Approximate values from a learned model for real and hypothetical materials (not first-principles results).

We ran ML-r²SCAN+U on monoclinic MnLiCs2F6 (space group C2/m) (300 K) and found that its four phonon percent of heat carrying phonons scattering is 17.2.